Estimates for ideal, clean interfaces

1. Pt5Se4 (001) [P21/c] grown on Sc2C (01-11) [P-3m1]: ML-predicted r2SCAN+rVV10 work per unit area to separate the interface into two free surfaces 2.23 J/m^2
2. P63/mmc Co(0001) on Pa-3 RuTe2(110): ML-predicted r2SCAN+rVV10 (remark: this method failed a lab check: work of separation) work per unit area to separate the interface into two free surfaces 2.06 J/m^2
3. TiB2 (10-12) [P6/mmm] grown on CoSi (100) [P213]: ML-predicted r2SCAN+rVV10 work per unit area to separate the interface into two free surfaces 3.94 J/m^2
4. Pd (001)/Al-terminated Ti2AlC (0001): ML-predicted r2SCAN+rVV10 (remark: this method has passed no lab check, and failed one on pairs that react) reversible work per unit area to separate the interface into two free surfaces 5.14 J/m^2
5. P-3m1 AgScSe2(10-10) on Fm-3m BaF2(111): ML-predicted r2SCAN+rVV10 work per unit area to separate the interface into two free surfaces 0.83 J/m^2
6. NiSb (10-10) [P63/mmc] grown on Ag2F (10-10) [P-3m1]: ML-predicted r2SCAN+rVV10 work per unit area to separate the interface into two free surfaces 1.2 J/m^2
7. Ti4O5 (101) [I4/m] grown on HgF2 (111) [Fm-3m]: ML-predicted r2SCAN+rVV10 (remark: this method failed a lab check: work of separation) work per unit area to separate the interface into two free surfaces 4.83 J/m^2
8. Tl (0001)/TaN-terminated tungsten carbide-type TaN (10−11): ML-predicted r2SCAN+rVV10 (remark: this method has passed no lab check, and failed one on pairs that react) reversible work per unit area to separate the interface into two free surfaces 1.55 J/m^2
9. Pt2Si3 (0001) [P63/mmc] grown on Dy2O2Te (101) [I4/mmm]: ML-predicted r2SCAN+rVV10 (remark: this method failed a lab check: work of separation) work per unit area to separate the interface into two free surfaces 1.72 J/m^2
10. ZrW2 (100) [Fd-3m] grown on NiSi3P4 (100) [I-42m]: ML-predicted r2SCAN+rVV10 (remark: this method failed a lab check: work of separation) work per unit area to separate the interface into two free surfaces 4.46 J/m^2
11. SiC (110) [F-43m] grown on Ga2O3 (01-12) [R-3c]: ML-predicted r2SCAN+rVV10 work per unit area to separate the interface into two free surfaces 2.79 J/m^2
12. CuAu (101)/ThO2 (111): ML-predicted r2SCAN+rVV10 (remark: this method failed a lab check: a work of adhesion's change between two substrates) reversible work per unit area to separate the interface into two free surfaces 0.78 J/m^2
13. Tb (0001) [P63/mmc] grown on Rb2PtCl6 (111) [Fm-3m]: ML-predicted r2SCAN+rVV10 (remark: this method failed a lab check: work of separation) work per unit area to separate the interface into two free surfaces 2.05 J/m^2
14. I41/amd HfSiO4(101) on Pnnm RuSb2(110): ML-predicted r2SCAN+rVV10 work per unit area to separate the interface into two free surfaces 0.7 J/m^2
15. Co2MnSi (110) [Fm-3m] grown on SrTe (100) [Fm-3m]: ML-predicted r2SCAN+rVV10 (remark: this method failed a lab check: work of separation) work per unit area to separate the interface into two free surfaces 0.97 J/m^2
16. NbPd3 (001) [I4/mmm] grown on LaCu2 (10-11) [P6/mmm]: ML-predicted r2SCAN+rVV10 work per unit area to separate the interface into two free surfaces 3.14 J/m^2